compound, space group, method, reciprocal dispersive power
C6I5Zn2N5, P21/c, ML-r²SCAN+rVV10 shifted to the HSE06 gap, 19.2
CrO6SbSn, "P42nm, tetragonal", ML-r²SCAN+U shifted to the HSE06 gap, 36.3
PtB4O7, P-1, ML-r²SCAN shifted to the HSE06 gap+SOC, 40.6
Li3Zr4F19, Pbca, ML-r²SCAN shifted to the HSE06 gap+SOC, 72
BiCeK2Se4, "P2/m, monoclinic", ML-r²SCAN+rVV10 shifted to the HSE06 gap, 14.8
YBeSiN3, Cc, ML-r²SCAN shifted to the HSE06 gap, 29.6
Lu8O21S3ScY7, "Pma2, orthorhombic", ML-r²SCAN shifted to the HSE06 gap, 30.4
InLa3O6, "R-3, rhombohedral", ML-r²SCAN shifted to the HSE06 gap, 37.1